Estimated by a model fitted to DFT

Formula & Space group & Case & Functional & Remark & Result \\
\hline
4H-SiC & P63mc & extra Ni atom between lattice sites paired with substitutional F on the C site at nearest-neighbour distance & surrogate HSE06 & - & binding energy of the pair in charge state -1 2.26 eV \\
monoclinic HfO2 & - & Re on Hf's site next to interstitial N & surrogate HSE06 & shallow levels aren't counted & ε(-1/-2) − E_V 3.63 eV \\